Rough figures, taken from calculations and perturbed at random

{"formula": "monoclinic HfO2", "sg": "P21/c", "case": "single N atom replacing O as a nearest neighbour of a single In atom replacing Hf", "xc": "approximate HSE06", "location of ε(+1/-2) above the valence band edge [eV]": 2.02}